In place of calculations or measurements, all entries below give a machine-learned model's estimate of what the named method would yield. Some random noise has been added.

The ML-estimated r2SCAN data give the segregation energy (dopant energy at the best interface site minus that inside the semiconductor) for Te occupying one Si site at an interface site in the amorphous Zr0.7La0.3O1.85/Si(001) stack (remark: an idealized interface; a learned potential made the glass) as about -0.39 eV.
The interface segregation energy (lowest-energy interface site minus semiconductor bulk site) that ML-estimated r2SCAN assigns to the Sc_i defect at the boundary between Si(111) and a film of PdH (relaxed from COD 1539199) (remark: an idealized interface) is -3.4 eV.
The ML-estimated r2SCAN segregation energy per atom (most stable interface position minus a position inside the semiconductor) for the K (bcc)/Si(001) interface with a single Ga atom replacing Si (remark: an idealized interface) is -1.1 eV.
For reference, the ML-estimated r2SCAN interfacial segregation energy (energy at the preferred interface site, taking the semiconductor interior as zero) for the Zn-on-Si substitution placed at the LaGe (relaxed from COD 7222537)-on-Si(111) interface (remark: an idealized interface) is about -1.37 eV.
System: an interface between Ta5Si3 and SiGe(001) containing Al occupying one Si site (remark: an idealized interface); functional: ML-estimated r2SCAN; interfacial dopant segregation energy: -0.7 eV.
What does ML-estimated r2SCAN give for the segregation energy (final minus initial energy as the dopant leaves the semiconductor interior for the best interface site) of Sc at an interstitial site at the V3Ge/Si(110) interface (remark: an idealized interface)? about -2.59 eV.
